Surrogate-model predictions

We ran estimated r2SCAN+rVV10 on P63/mmc Dy(10-10) on Pnma Cs2S(100) (remark: this method failed a lab check: work of separation) and found that its work of separation is 0.7 J/m².
We ran estimated r2SCAN+rVV10 on I4/mmm WSi2(001) on Fm-3m La(110) and found that its work of separation is 3.1 J/m².
When P63/mmc Na3Sb(0001) on F-43m AgI(100) is calculated with estimated r2SCAN+rVV10, the work of separation is 0.6 J/m².
We ran estimated r2SCAN+rVV10 on tetragonal InGaSb2(001) [zincblende (100)] on a cubic ScAuSn(100) substrate and found that its work of separation is 2 J/m².
When Pm-3m HoTl(110) on I-42m V3S(100) is calculated with estimated r2SCAN+rVV10, the work of separation is 2.8 J/m².
When Cu3Au(111) on YAlO3(001) (orthorhombic perovskite structure) is calculated with estimated r2SCAN+rVV10 (remark: this method failed a lab check: a work of adhesion's change between two substrates), the work of separation is 1.1 J/m².
When Hf(0001)/FeB-type TiB(101) is calculated with estimated r2SCAN+rVV10 (remark: this method has passed no lab check, and failed one on pairs that react), the work of separation is 4.8 J/m².
When hexagonal Ta3AlC2(0001) on a rhombohedral Y2C(10-14) substrate is calculated with estimated r2SCAN+rVV10, the work of separation is 3.1 J/m².
We ran estimated r2SCAN+rVV10 on cubic MgPd(100) on a cubic YN(100) substrate (remark: this method failed a lab check: work of separation) and found that its work of separation is 1.7 J/m².
When cubic BaSnO3(100) on a trigonal SrMg2As2(10-11) substrate is calculated with estimated r2SCAN+rVV10, the work of separation is 1.9 J/m².
When orthorhombic NbB(010) on a hexagonal Ti2InN(0001) substrate is calculated with estimated r2SCAN+rVV10, the work of separation is 4.5 J/m².
We ran estimated r2SCAN+rVV10 on C2/m CoGe(100) on P63/mmc Co(10-10) and found that its work of separation is 3.3 J/m².
When rhombohedral Ni3Se2(10-11) on a hexagonal NiSb(10-11) substrate is calculated with estimated r2SCAN+rVV10, the work of separation is 1.6 J/m².
When P63/mmc Zr(10-11) on Fd-3m TiW(110) [bcc (110)] is calculated with estimated r2SCAN+rVV10, the work of separation is 3.9 J/m².
When tetragonal AgAlS2(101) on an orthorhombic Rh2S3(001) substrate is calculated with estimated r2SCAN+rVV10, the work of separation is 0.9 J/m².
When hexagonal Ru(10-11) on a fcc Pd(110) substrate is calculated with estimated r2SCAN+rVV10, the work of separation is 4.2 J/m².
When cubic Laves phase YPt2(111) on a hexagonal BaAgSb(0001) substrate is calculated with estimated r2SCAN+rVV10 (remark: this method failed a lab check: work of separation), the work of separation is 1.5 J/m².
We ran estimated r2SCAN+rVV10 on Pnnm Ti2Se(110) on P-3m1 Nd2O3(0001) (remark: this method failed a lab check: work of separation) and found that its work of separation is 1.9 J/m².
When orthorhombic Sr3P4(100) on an orthorhombic PdSe2(001) substrate is calculated with estimated r2SCAN+rVV10, the work of separation is 0.8 J/m².
We ran estimated r2SCAN+rVV10 on orthorhombic V6Si5(010) on a monoclinic Ga4GeO8(001) substrate (remark: this method failed a lab check: work of separation) and found that its work of separation is 2.3 J/m².
We ran estimated r2SCAN+rVV10 on cubic TmMg(100) on a cubic Laves phase YPt2(100) substrate and found that its work of separation is 3.7 J/m².
When RuAl(110)/olivine-type BeAl2O4(100) is calculated with estimated r2SCAN+rVV10 (remark: this method failed a lab check: a work of adhesion's change between two substrates), the work of separation is 1.5 J/m².
We ran estimated r2SCAN+rVV10 on P4/mmm CuAu(101) on C2/m TiO(20-1) and found that its work of separation is 2.3 J/m².
When tetragonal Mo3B2(110) on a hexagonal NbAu2(10-10) substrate is calculated with estimated r2SCAN+rVV10, the work of separation is 5.7 J/m².